Neural-network predictions for known or invented materials (not calculations).

When the Ga(010)–V-terminated V3Si(001) interface is calculated with ML-r2SCAN+rVV10 (remark: this method failed a lab check), the separation work is 3.05 J/m2.

When TaN on Ge(111) is calculated with ML-r2SCAN with HSE06 band edges (remark: this method failed a lab check), the n-type Schottky barrier height is 0.66 eV.

When a-ScGaTiOx (Sc:Ga:Ti = 66:29:5) is calculated with an ML model of a learned potential, the mass density ρm is 4.03 g/cc.

We ran ML-r2SCAN and r2SCAN+rVV10 on ordered CdSe0.25S0.75 (Pmn21) and found that its ε(0) is 9.0.

When the point defect V_Se in K2Pd(SeO4)2 (P-1) (in the growth that favours it most) is calculated with ML-r2SCAN with HSE06 band edges (remark: further charges may be stable), the defect formation energy at mid-gap is 4.31 eV.

When β-Al1.5In0.5O3/β-Al0.5In0.25Ga1.25O3 grown on β-Al0.75In0.5Ga0.75O3(010) is calculated with an ML model of a dielectric-dependent hybrid + spin-orbit coupling (remark: this method failed a lab check), the valence band discontinuity ΔEv (positive if higher in β-Al1.5In0.5O3) is -0.36 eV.

We ran ML-r2SCAN+rVV10 on 1L-GaSe in contact with Zr(0001) and found that its work of adhesion W_adh for rigid separation is 4.58 J/m2.

We ran ML-r2SCAN on HoRhFe2 (Immm) and found that its E_form is -0.31 eV atom⁻¹.

We ran ML-r2SCAN on the Cd3As4P2O12 (110) surface (C2) (from the bulk band edges) and found that its ionization potential is 6.63 eV.

We ran ML-r2SCAN on a-In–As–Sb–Se (12 at.% In, 5 at.% As, 21 at.% Sb and 62 at.% Se) (remark: a learned potential made the glass) and found that its static relative permittivity εr is 24.2.

We ran ML-r2SCAN on the (10-1) surface of Sr2BaBN3 (P-1) (from the bulk band edges) and found that its ionization potential is 1.80 eV.

When tetragonal PbClF(001) contacted by α-Al(111) is calculated with ML-r2SCAN+rVV10 with HSE06 band edges (remark: this method failed a lab check), the n-type Schottky barrier height is 0.58 eV.

When In0.0625Ga0.9375N/In0.125Ga0.875N grown on InN(0001) is calculated with ML-HSE06 + spin-orbit coupling (remark: this method failed a lab check), the conduction band discontinuity ΔEc (positive if higher in In0.125Ga0.875N) is -0.07 eV.

When Al2IrSn (P63/mmc) is calculated with ML-PBEsol, the modulus of rigidity is 54 GPa.

When the tetragonal KAgO(101)/tetragonal BaO2(001) heterojunction, fit 3 is calculated with ML-r2SCAN+rVV10 with HSE06 band edges, the valence band discontinuity ΔEv (positive if higher in KAgO) is 0.86 eV.

When a-GaZnOx (Ga:Zn = 69:31) is calculated with ML-r2SCAN+rVV10 (remark: a learned potential made the glass), the formation energy E_f is -1.88 eV atom⁻¹.

We ran ML-r2SCAN on the Gd12Ta3PO28 (001) surface (C2/m) (from the bulk band edges) and found that its ionization potential is 6.02 eV.

We ran ML-r2SCAN on the (110) surface of Ti8PtAg3 (P4/mmm) and found that its vacuum work function is 4.03 eV.

When the InGaBN3 (11-1) surface (C2/c) (from the bulk band edges) is calculated with ML-r2SCAN, the ionization potential is 5.50 eV.

When a film of CsCl-type LiTl(110) on rhombohedral NaLuS2(10-11) is calculated with ML-r2SCAN+rVV10 (remark: this method failed a lab check), the ideal work of separation (W_sep) is 0.61 J/m2.

We ran ML-r2SCAN+rVV10 with HSE06 band edges on the Nb(110)–corundum-type Ga2O3(01−12) interface and found that its n-type Schottky barrier height is 0.63 eV.

When BeGaAl2SiN5 (I222) is calculated with ML-HSE06 with spin-orbit coupling where it matters, over all directions, the me* is 0.41 m_e.

When Ba2CuSi2O7 (C2/c) is calculated with an ML model of an optimally tuned hybrid with spin-orbit coupling, the predicted bandgap is 5.35 eV.

We ran ML-HSE06 on the point defect Li_Ca in CaFe2O4 (monocalcium ferrite) (P21) (remark: further charges may be stable) and found that its (-/0) CTL above the VBM is 0.74 eV.

When PuNiC2 (Amm2) is calculated with ML-r2SCAN, the bulk resistivity at room temperature is 115 uOhm cm.

We ran ML-r2SCAN+rVV10 on Li2Mg12ScAlO16 (P4/mmm) and found that its modulus of rigidity is 133 GPa.

We ran ML-r2SCAN on Ni3PtSe4 (F-43m) and found that its plasma frequency is 3.34 eV.

We ran ML-r2SCAN on Al and Zn on each other's sites in Hf3Zn6Al2 (Im-3m) (charge: 0) and found that its defect formation energy E_form of a closely spaced antisite pair is 0.31 eV.

When Sr0.5Ca0.5TiO3/LaScO3 grown on LSAT(001) is calculated with an ML model of a dielectric-dependent hybrid + spin-orbit coupling (remark: this method failed a lab check), the valence band discontinuity ΔEv (positive if higher in Sr0.5Ca0.5TiO3) is 0.04 eV.

We ran ML-r2SCAN+rVV10 on YAgSe2 (P-421m) and found that its me* is 0.39 m_e.

We ran ML-r2SCAN on a film of IrLu on HfO2 (remark: a learned potential made the glass; this method failed a lab check) and found that its EWF is 3.56 eV.

We ran ML-r2SCAN on the Ti4NbIn3 (10-1) surface (Pm) and found that its E_surf is 1.57 J/m2.